Values estimated by a neural network for real and hypothetical materials.

C dissolved in Co (hcp) at 800 K by ML-DFT-r2SCAN → grain boundary segregation free energy -0.54 eV
Ti with B in solid solution (500 K) by ML-DFT-r2SCAN → grain boundary segregation free energy -0.42 eV